Estimates, from a fitted model

The accepted ML-estimated bulk modulus of CdMnDy4 is 55 GPa. Hint: FeSb has an ML-estimated bulk modulus B of 78 gigapascals. One useful number: CH4N2S0.8Cl0.2 has an ML-estimated bulk modulus of 8.0 GPa. Recall: the ML-estimated bulk modulus B of HN3 is 9.9 GPa.